# ML estimates for materials that may not exist (not calculations)

ML-r2SCAN+rVV10 run on Zn(0001) on Ta3N5(110) (pseudobrookite structure) (remark: this method failed a lab check) finished: work of interfacial separation per unit area = 0.87 J/m2
ML-r2SCAN+rVV10 with HSE06 band edges run on Fe (110) contact to 1L BiOI (remark: this method failed a lab check) finished: n-type SBH = -0.60 eV
ML-r²SCAN run on Al6AuIn6Nb3Y4 (space group Cm, no. 8) finished: plasma energy = 2.06 eV
an ML model of a learned potential run on amorphous Se55Si12Te33 finished: specific mass = 4.40 g/cc
ML-HSE06 + SOC run on Al0.3125Ga0.6875As/AlAs0.625P0.375 on GaAs(001) (remark: this method failed a lab check) finished: VBO (Al0.3125Ga0.6875As relative to AlAs0.625P0.375) = 0.54 eV
ML-HSE06 + SOC run on In0.3125Al0.6875As0.6875Sb0.3125–In0.1875Al0.75Ga0.0625As heterointerface, coherently strained to (001)-oriented InP (remark: this method failed a lab check) finished: VBO (In0.3125Al0.6875As0.6875Sb0.3125 relative to In0.1875Al0.75Ga0.0625As) = 0.38 eV
ML-r²SCAN run on Sr3Mn gate electrode on a-ZrO2 (remark: a learned potential made the glass) finished: work of adhesion Wad for rigid separation = 3.11 J/m2
ML-r²SCAN run on Mg15PbSe8Te8 (space group I-43m, no. 217) finished: electron effective mass m* = 0.45 m_0
ML-r²SCAN run on niobium dioxide (space group Pbca, no. 61), (021)-oriented surface finished: surface energy γ = 1.24 J/m2
ML-r2SCAN+U+rVV10 run on SnSrCl4 (space group P2/m) finished: hole mass = 1.55 m_0
ML-r2SCAN+rVV10 run on film of Sr (111) on Ti-terminated 312 MAX-type Ti3SiC2 (0001) (remark: this method failed a lab check) finished: work of interfacial separation per unit area = 1.96 J/m2
ML-HSE06 + SOC run on In0.4375Ga0.5625As–Al0.125Ga0.875As heterointerface, coherently strained to (001)-oriented GaAs (remark: this method failed a lab check) finished: VBO (In0.4375Ga0.5625As relative to Al0.125Ga0.875As) = 0.24 eV
ML-r2SCAN+rVV10 run on B4BiNa (space group P6/mmm, no. 191) finished: formation energy = -0.01 eV atom⁻¹
ML-r²SCAN run on C3Cr2Ti2 (space group C2/m, no. 12), neutral vacant Cr site, Cr-rich conditions finished: defect formation energy = 2.90 eV
ML-r2SCAN with HSE06 band edges run on MgZn3O4 (space group Cm), F on O's site, in the growth that favours it most (remark: further charges may be stable) finished: formation energy for EF in the middle of the band gap = -0.36 eV
ML-r²SCAN run on Cu3P12Si8V (space group P1, no. 1) finished: electronic contribution to the dielectric constant from r2SCAN = 15.7
ML-PBEsol run on Mg3Rh2 (space group I4/mmm, no. 139), (001)-oriented surface finished: work function φ = 3.14 eV
ML-r²SCAN run on AlAu2Se4Zn (space group I-42m, no. 121) finished: plasma energy = 2.27 eV
ML-r2SCAN+U run on F10OSc2Tl2 (space group Fmmm, no. 69) finished: formation energy = -3.12 eV atom⁻¹
ML-r²SCAN run on InIr2Y5 (space group I4/mcm, no. 140), (210)-oriented surface finished: r²SCAN ΔE_ads(O) = -3.26 eV
ML-r²SCAN run on Ag2LiSn (space group Fm-3m, no. 225) finished: estimated bandgap = 0.00 eV
ML-r²SCAN run on body-centered cubic gold, (211)-oriented surface finished: surface energy γ = 0.96 J/m2
ML-HSE06 + SOC run on InP–Zn0.8125Cd0.1875S0.875Se0.125 heterointerface, coherently strained to (110)-oriented Ge (remark: this method failed a lab check) finished: VBO (InP relative to Zn0.8125Cd0.1875S0.875Se0.125) = 1.09 eV
ML-r2SCAN+rVV10 with HSE06 band edges run on I41/a BaWO4(001) on I-42d CuGaSe2(101), fit 3 finished: VBO (BaWO4 relative to CuGaSe2) = -3.38 eV
ML-r2SCAN with hybrid band edges run on amorphous Ti0.7Si0.3O2 on Ge (remark: a learned potential made the glass; this method failed a lab check) finished: electron tunneling barrier = 1.64 eV
ML-r²SCAN run on C8NaSb2TaZr8 (space group P31m, no. 157), (2-1-11)-oriented surface finished: work function φ = 3.61 eV
an ML model of a learned potential run on amorphous Ge9Se91 finished: specific mass = 4.02 g/cc
ML-r2SCAN+rVV10 run on film of Nb (110) on ζ-Fe2N-type W2C (111) (remark: this method failed a lab check) finished: work of interfacial separation per unit area = 4.40 J/m2
ML-r2SCAN+rVV10 run on stack of two ZrTiTe4 monolayers (remark: this method failed a lab check) finished: separation work = 0.343 J/m2
ML-r²SCAN run on Li2BeF4 (space group R-3) finished: electron effective mass m* = 0.72 m_0
ML-HSE06 run on gallium oxide (space group R-3c, no. 167), (10-11)-oriented surface, from the bulk band edges finished: ionisation energy = 9.27 eV
ML-r2SCAN+D3 run on amorphous Ge15S23Sb10Se34Si18 (remark: a learned potential made the glass) finished: estimated energy gap excluding band tails = 1.86 eV